Machine-learning estimates, not calculations

Calculations on Ca3SiO(001) covered by TbHg(110) with surrogate r2SCAN+rVV10 (remark: this method failed a lab check: work of separation) yield a work of separation per unit area of 1.43 J/m2.

Calculations on LaRh2(100) covered by ScB2(11-20) with surrogate r2SCAN+rVV10 yield a work of separation per unit area of 3.95 J/m2.

Calculations on Nb(100) covered by LuMg(111) with surrogate r2SCAN+rVV10 yield a work of separation per unit area of 2.89 J/m2.

Calculations on ZnGeP2(110) covered by hexagonal Co(0001) with surrogate r2SCAN+rVV10 (remark: this method failed a lab check: work of separation) yield a work of separation per unit area of 2.72 J/m2.

With surrogate r2SCAN+rVV10, we obtain for Ga2AsP(001) [zincblende (100)] covered by LaMg(100) (remark: this method failed a lab check: work of separation) a work of separation per unit area of 2.53 J/m2.

With surrogate r2SCAN+rVV10, we obtain for Sc2C(0001) covered by K(100) a work of separation per unit area of 0.71 J/m2.

With surrogate r2SCAN+rVV10, we obtain for Ir3Ge7(100) covered by TiC(100) a work of separation per unit area of 2 J/m2.

Calculations on HfSiO4(101) covered by ScPtSb(110) with surrogate r2SCAN+rVV10 yield a work of separation per unit area of 1.43 J/m2.